Surrogate-model predictions

Calculations on an interstitial Cu atom complexed with a N substitutional in silicon (Si) with ML-predicted HSE06 hybrid DFT yield a binding energy (positive if they attract) (N_Si(-1) + Cu_i(+1) → N_Si–Cu_i(0)) of 1.51 eV. Calculations on an interstitial Ni atom complexed with a Se atom occupying a P lattice site in indium phosphide (InP) with surrogate HSE06 hybrid DFT yield a binding energy (positive if they attract) (between neutral defects) of 0.01 eV.